{"formula": "SrFeGe2O6", "sg": "P4_2/nmc, no. 137", "xc": "ML-r2SCAN+U", "mean electron mass [electron masses]": 0.4}
{"formula": "Cmcm TiSi2(021) on P63mc CdBr2(0001)", "xc": "ML-r2SCAN+rVV10 with HSE06 band edges", "remark": "this method failed a lab check", "electron barrier [eV]": 0.7}
{"formula": "Ca4Ta2O9", "sg": "P2_1/c, no. 14", "case": "interstitial hydrogen, growth conditions giving the lowest defect formation energy", "xc": "ML-r2SCAN with HSE06 band edges", "remark": "further charges may be stable", "formation energy with Fermi level in mid gap [eV]": 0.6}
{"formula": "Y5Ni2Cu (001)", "sg": "I4/mcm, no. 140", "xc": "ML-r2SCAN+rVV10", "work function [eV]": 3.5}
{"formula": "amorphous B68Al32 oxynitride with 77% N", "xc": "ML-r2SCAN with HSE06's shift", "remark": "a learned potential made the glass; this method failed a lab check", "estimated Tauc gap [eV]": 4.5}
{"formula": "Mg5Au (10-10)", "sg": "P-6m2, no. 187", "xc": "ML-RPBE", "adsorption energy of O by RPBE [eV]": -1.7}
{"formula": "amorphous Hf31Al25Zr23W21 oxide", "xc": "ML-r2SCAN with HSE06's shift", "remark": "a learned potential made the glass; this method failed a lab check", "estimated Tauc gap [eV]": 4.3}
{"formula": "2L-PbS2", "xc": "ML-r2SCAN+rVV10", "remark": "this method failed a lab check", "work of separation [J/m²]": 0.32}
{"formula": "monolayer MoSi2N4 on Cu(111)", "xc": "ML-r2SCAN+rVV10", "unrelaxed work of separation [J/m²]": 0.4}
{"formula": "Ta2PtOs2Rh", "sg": "Pmma, no. 51", "xc": "ML-GGA-PBEsol", "shear modulus [GPa]": 146}
{"formula": "ordered Mg0.75Hg0.25Te", "sg": "P-43m, no. 215", "case": "substitutional promethium on the magnesium site", "xc": "ML-r2SCAN+rVV10 with HSE06 band edges", "remark": "further charges may be stable; 4f levels left out", "transition level above valence band (+1/0) [eV]": 1.9}
{"formula": "Sn (tin)", "sg": "I4_1/amd, no. 141", "case": "dilute limit of La doping", "xc": "ML-r²SCAN", "heat of solution from its element [eV]": -1.6}
{"formula": "RbInSe4", "sg": "P2_12_12_1, no. 19", "xc": "ML-r2SCAN+rVV10", "hole mass [m_e]": 2.5}
{"formula": "ordered KMg0.5Zn0.5P", "sg": "Ibam, no. 72", "case": "phosphorus-on-zinc antisite", "xc": "ML-HSE", "remark": "further charges may be stable", "transition level above valence band (0/-1) [eV]": 1.3}
{"formula": "Li2ScPuSe4", "sg": "P2/m", "case": "(001) surface", "xc": "ML-r²SCAN", "ionization potential [eV]": 3.9}
{"formula": "SrAlO(AsO4)", "sg": "C2/c", "case": "(110) surface", "xc": "ML-r²SCAN", "ionization potential [eV]": 6.8}